Surrogate-model predictions for materials that may not exist (not first-principles results)

| formula | symmetry | case | method | remark | result |
|---|---|---|---|---|---|
| Ta$_{4}$NbMo$_{5}$ | #123 | - | ML-r2SCAN | - | bulk modulus B$_{0}$ 239 GPa |
| ErMoO$_{4}$Cl | #12 | neutral O-site vacancy (V$_{O}$), O-rich | ML-HSE06 | - | formation energy E$_{f}$ 5.0 eV |
| Nb$_{4}$N$_{5}$/GaAs(100) Schottky contact | - | - | ML-r2SCAN with HSE06 band edges | this method failed a lab check | Schottky barrier to the conduction band 0.8 eV |
| Li(110) on top of MoSi$_{2}$(101) | - | - | ML-r2SCAN+rVV10 | this method failed a lab check | work of separation 2.4 J m⁻² |